Properties predicted by machine learning for materials that may not exist (not first-principles results)

We ran ML-DFT (r2SCAN) on 68.4SrO-31.6Nb2O5 glass (mol%) (remark: a learned potential made the glass) and found that its total dielectric constant (electronic + ionic) is 15.1.
We ran ML-DFT (r2SCAN) on Si0.66Zr0.19La0.15O0.26N1.11 glass (remark: a learned potential made the glass) and found that its total dielectric constant (electronic + ionic) is 15.1.
We ran ML-DFT (r2SCAN) on Al0.53Sc0.31Zr0.16O1.053N0.351 glass (remark: a learned potential made the glass) and found that its total dielectric constant (electronic + ionic) is 15.6.
We ran ML-DFT (r2SCAN) on 53.8SrO-38.7TiO2-7.5P2O5 glass (mol%) (remark: a learned potential made the glass) and found that its total dielectric constant (electronic + ionic) is 13.5.
When 52ZrO2-28HfO2-20BaO glass (mol%) is calculated with ML-DFT (r2SCAN) (remark: a learned potential made the glass), the total dielectric constant (electronic + ionic) is 19.2.
When amorphous B41Sr34Ge15Hf10 oxide is calculated with ML-DFT (r2SCAN) (remark: a learned potential made the glass), the total dielectric constant (electronic + ionic) is 9.2.
When Al16Se70S14 glass is calculated with ML-DFT (r2SCAN) (remark: a learned potential made the glass), the total dielectric constant (electronic + ionic) is 8.4.
When H55Sr28C5N12 glass (1.831 g/cc) is calculated with ML-DFT (r2SCAN) (remark: a learned potential made the glass), the total dielectric constant (electronic + ionic) is 10.5.
When 59.7Ta2O5-31.9HfO2-8.4Nb2O5 glass (mol%) is calculated with ML-DFT (r2SCAN) (remark: a learned potential made the glass), the total dielectric constant (electronic + ionic) is 18.8.
We ran ML-DFT (r2SCAN) on 52.4B2O3-38.1Al2O3-9.5ZrO2 glass (mol%) (remark: a learned potential made the glass) and found that its total dielectric constant (electronic + ionic) is 5.99.
When Ge44P4Se46S6 glass is calculated with ML-DFT (r2SCAN) (remark: a learned potential made the glass), the total dielectric constant (electronic + ionic) is 17.1.
When Si0.88Ti0.12O0.8N0.8 glass is calculated with ML-DFT (r2SCAN) (remark: a learned potential made the glass), the total dielectric constant (electronic + ionic) is 7.7.